Estimates, from a fitted model

Columns: ML-estimated thermal conductivity [W/(m K)]; ML-estimated bulk modulus K [GPa]; ML-estimated formation enthalpy [eV/atom]
cubic Al5Bi3O12 (Ia-3d) 5.3, 123, -2.59
Al2Ge3Mg3O12 4.30, 161, -2.75
Cs3Ca2Sb5O13 1.37, 50, -1.99
Cs3Tl1.3Bi0.7F9 0.57, 23.8, -2.48
BaYb2O4 2.78, 119, -3.55
Cu3NbS3.48Se0.52 2.83, 44.8, -0.69
NdTe0.3Sb1.7 7.5, 63, -1.08
Rb4Si4PbN2Cl16 0.454, 14.6, -1.65
RbGdSnW2O9 2.28, 81, -2.50
In2GeS 2.60, 54, -0.33
Ta4GeSe4 1.79, 67, -0.71
Cs3Nd4Al3Tc4O20 2.30, 112, -2.74
SnCl4 1.25, 8.1, -1.07
Na2Co1.8Mn0.2O3 3.69, 82, -1.55
Hg2BiCl7 0.394, 20.6, -0.87
BeCu2S2 2.27, 98, -0.59
Mg2Si0.3Sn0.7 3.88, 45.6, -0.26
Lu3Fe5O12 5.8, 163, -2.56
KMgS 13.7, 31.2, -1.25
CsLaZr2O6 2.63, 132, -3.58
Fe2SnS4 2.05, 59, -0.51
cubic Na1.2H1.8N (Pm-3m) 4.41, 17.5, -0.33
BaIn2Te4 0.75, 21.6, -0.89
Sn3As2Se9 1.07, 27.3, -0.31